Neural-network predictions for possibly hypothetical materials.

According to ML-r²SCAN+rVV10 with HSE06 band edges, a Dy atom occupying a Cd lattice site in HgCd3S4 (space group P-43m, cubic) (under the most favorable growth conditions for the defect) (remark: further charges may be stable) has a formation energy with Fermi level at valence band top (charge +1) of -0.19 eV. At the ML-r²SCAN with HSE06 band edges level, interstitial P in GaSc3P4 (space group P-43m, cubic) (under the most favorable growth conditions for the defect) (remark: further charges may be stable) shows a formation energy with Fermi level at valence band top (charge +1) of 1.38 eV. At the ML-r²SCAN with HSE06 band edges level, Sn on Ga's site in ZnGa2SnAs4 (space group I-42m) (in the growth that favours it most) (remark: further charges may be stable) shows a formation energy with Fermi level at valence band top (charge +1) of -0.42 eV. According to ML-r²SCAN with HSE06 band edges, interstitial S in Y2TeS2 (space group P-421m) (in the growth that favours it most) (remark: further charges may be stable) has a formation energy with Fermi level at valence band top (charge +1) of 1.27 eV. According to ML-r²SCAN+rVV10 with HSE06 band edges, a F atom occupying a Te lattice site in Cd3Te2Se (space group Cc, monoclinic) (under the most favorable growth conditions for the defect) (remark: further charges may be stable) has a formation energy with Fermi level at valence band top (charge +1) of 0.40 eV. According to ML-r²SCAN+rVV10 with HSE06 band edges, As vacancy in Al4As3P (space group Pmm2) (in the growth that favours it most) (remark: further charges may be stable) has a formation energy with Fermi level at valence band top (charge +1) of 1.77 eV. At the ML-r²SCAN with HSE06 band edges level, an interstitial H atom in MgGeN2 (space group R-3m, rhombohedral) (under the most favorable growth conditions for the defect) (remark: further charges may be stable) shows a formation energy with Fermi level at valence band top (charge +1) of -0.11 eV. At the ML-r²SCAN with HSE06 band edges level, a Cl atom occupying an O lattice site in Mg3TeO6 (space group R-3, rhombohedral) (under the most favorable growth conditions for the defect) (remark: further charges may be stable) shows a formation energy with Fermi level at valence band top (charge +1) of -0.45 eV. According to ML-r²SCAN with HSE06 band edges, an Al vacancy in Al2CO5 (space group Pnma, orthorhombic) (under the most favorable growth conditions for the defect) (remark: further charges may be stable) has a formation energy with Fermi level at valence band top (charge +1) of 5.53 eV. At the ML-r²SCAN with HSE06 band edges level, a Si atom occupying a Ga lattice site in GaAsO4 (space group P3_121, trigonal) (under the most favorable growth conditions for the defect) (remark: further charges may be stable) shows a formation energy with Fermi level at valence band top (charge +1) of -2.88 eV. At the ML-r²SCAN with HSE06 band edges level, a Nb atom occupying a Hf lattice site in Hf3TiO8 (space group I-42m, tetragonal) (under the most favorable growth conditions for the defect) (remark: further charges may be stable) shows a formation energy with Fermi level at valence band top (charge +1) of -2.74 eV. According to ML-r²SCAN with HSE06 band edges, antisite Sc on the Sr sublattice in SrSc2O4 (space group Cmcm, orthorhombic) (under the most favorable growth conditions for the defect) (remark: further charges may be stable) has a formation energy with Fermi level at valence band top (charge +1) of -3.51 eV.